Estimates, from a fitted model

ML-estimated indentation hardness [HV]:
Co3O: 483
Ag1.99Cu0.01Zn0.95Fe0.05SnS4: 215
As0.08P0.92: 420
Pt5Sb3 (platinum antimonide): 369
Ho-Cu-Ga compound HoCu6.51Ga5.49: 571
YMn2Al6Pd5: 687
Sc-Er compound Sc0.87Er0.13: 79
GdCoGe (gadolinium cobalt germanide): 555
PCl5: 68
Sr0.92B0.08N0.94: 377
SbAuO (C2/c): 372
Ga4SiC4 (P63mc): 1020
Yb6Tl3AsSe12: 173
Pr2Sn2S0.25O6.75: 1061
Pb-Bi compound Pb0.74Bi0.26: 40.6
P5Se8: 70
TiGa0.09Si1.91: 965
Sc2Fe4Pd2B (scandium iron palladium boride): 758
Pt-Mn compound Pt0.9Mn0.1 (Fm-3m): 161
Ni-Cr compound Ni0.91Cr0.09: 170
AuSiFe: 538
BaC2Ga2: 691
W-Au compound W0.98Au0.02: 558
Ti0.7Hf0.3C (titanium hafnium carbide): 2767
Sc2Hg3S2F8: 185